crystal, theory, remark, result
rhombohedral Ba2NF(10-14) on top of ferroelectric orthorhombic HfO2(110), ML-r2SCAN+rVV10 with HSE06 band edges, -, valence-band offset (Ba2NF minus HfO2) 2.59 eV
P4/nmm TmOI(001) on Pca21 HfO2(100), ML-r2SCAN+rVV10 with HSE06 band edges, 4f levels left out, valence-band offset (TmOI minus HfO2) 1.84 eV
F-43m ZnSe(110) on R-3m Sr2NI(10-14), ML-r2SCAN+rVV10 with HSE06 band edges, -, valence-band offset (ZnSe minus Sr2NI) -0.61 eV
4H SiC(11-20) on top of trigonal SrGeTeO6(11-22), ML-r2SCAN+rVV10 with HSE06 band edges, -, valence-band offset (SiC minus SrGeTeO6) 3.11 eV
P42/nmc HfO2(101) on I4/mmm Ba2ZrO4(001), ML-r2SCAN+rVV10 with HSE06 band edges, -, valence-band offset (HfO2 minus Ba2ZrO4) -0.87 eV
cubic AgCl(100) on top of rhombohedral NaLuS2(10-14), ML-r2SCAN+rVV10 with HSE06 band edges, -, valence-band offset (AgCl minus NaLuS2) -0.26 eV
P21/c Sr2B2O5(001) on I-42d CuGaS2(110), ML-r2SCAN+rVV10 with HSE06 band edges, -, valence-band offset (Sr2B2O5 minus CuGaS2) -2.83 eV
double perovskite Ca3WO6(010) on top of half-Heusler TaRuSb(110), ML-r2SCAN+rVV10 with HSE06 band edges, -, valence-band offset (Ca3WO6 minus TaRuSb) -3.67 eV
tetragonal LaOBr(001) on top of cubic LiCl(100), ML-r2SCAN+rVV10 with HSE06 band edges, -, valence-band offset (LaOBr minus LiCl) 0.16 eV
tetragonal SnO2(110) on top of cubic Ge(100), ML-r2SCAN+rVV10 with HSE06 band edges, -, valence-band offset (SnO2 minus Ge) -3.17 eV
hexagonal BaAgSb(0001) on top of cubic InAs(110), ML-r2SCAN+rVV10 with HSE06 band edges, -, valence-band offset (BaAgSb minus InAs) 1.08 eV
cubic Rb2TeCl6(110) on top of tetragonal PtS(112), ML-r2SCAN+rVV10 with HSE06 band edges, -, valence-band offset (Rb2TeCl6 minus PtS) -1.85 eV
orthorhombic RbO(011) on top of orthorhombic Ba2ZnAs2(010), ML-r2SCAN+rVV10 with HSE06 band edges, -, valence-band offset (RbO minus Ba2ZnAs2) -1.28 eV
P4/mbm RbAlF4(001) on P43212 ZnP2(001), ML-r2SCAN+rVV10 with HSE06 band edges, -, valence-band offset (RbAlF4 minus ZnP2) -2.94 eV
cubic MgTe2(110) on top of tetragonal Ca4As2O(001), ML-r2SCAN+rVV10 with HSE06 band edges, -, valence-band offset (MgTe2 minus Ca4As2O) -0.23 eV
Ibam Na3AgO2(110) on Fd-3m Ge(111), ML-r2SCAN+rVV10 with HSE06 band edges, -, valence-band offset (Na3AgO2 minus Ge) -1.41 eV
"orthorhombic CdP2(100) on top of cubic Cs2TeCl6(111), coincidence cell 2", ML-r2SCAN+rVV10 with HSE06 band edges, -, valence-band offset (CdP2 minus Cs2TeCl6) 2.20 eV
P63/mmc WSe2(0001) on P42/mmc PtS(101), ML-r2SCAN+rVV10 with HSE06 band edges, -, valence-band offset (WSe2 minus PtS) 0.28 eV
Pa-3 RuTe2(111) on P63/mmc MoS2(0001), ML-r2SCAN+rVV10 with HSE06 band edges, -, valence-band offset (RuTe2 minus MoS2) -0.32 eV
P63/mmc LiNbO2(0001) on Cmc21 Si2N2O(110), ML-r2SCAN+rVV10 with HSE06 band edges, -, valence-band offset (LiNbO2 minus Si2N2O) 3.17 eV
chalcopyrite AgGaTe2(110) on top of B1 MgO(100), ML-r2SCAN+rVV10 with HSE06 band edges, -, valence-band offset (AgGaTe2 minus MgO) 1.50 eV
tetragonal MnF2(100) on top of trigonal GeO2(10-10), ML-r2SCAN+rVV10 with HSE06 band edges, -, valence-band offset (MnF2 minus GeO2) 2.28 eV
Fm-3m LiCl(100) on P-3m1 CaMg2As2(0001), ML-r2SCAN+rVV10 with HSE06 band edges, -, valence-band offset (LiCl minus CaMg2As2) -4.37 eV
hexagonal MnTe(11-20) on top of cubic GaSb(110), ML-r2SCAN+rVV10 with HSE06 band edges, -, valence-band offset (MnTe minus GaSb) -0.29 eV